Estimates for ideal, clean interfaces

ML-r2SCAN+rVV10 predicts that P-6m2 LiPd(10-10) on Pnma SrRuO3(010) has a W_sep of 3.1 J/m^2.

ML-r2SCAN+rVV10 predicts that InS(010) with a Li2Te(111) overlayer has a W_sep of 0.5 J/m^2.